# Neural-network predictions for materials that may not exist (not first-principles results)

| crystal | symmetry | theory | E$_{f}$ [eV per atom] |
|---|---|---|---|
| Y$_{5}$PTe$_{5}$ | Immm | ML-r2SCAN+rVV10 | -1.71 |
| La$_{3}$Y$_{3}$Au$_{4}$ | Amm2 | ML-r²SCAN | -0.73 |
| Sc$_{2}$Mg$_{3}$Ni$_{2}$ | Cmmm | ML-r²SCAN | -0.25 |
| Y$_{2}$RuIn | Cmcm | ML-r²SCAN | -0.46 |